According to ML-r2SCAN+rVV10, Cs2Hg3Se4 (space group Ibam, No. 72) has a bulk modulus K of 23.5 GPa.
At the ML-r²SCAN level, Na2GeS3 (space group Cmc21, No. 36) shows an ε_elec from r2SCAN of 3.86.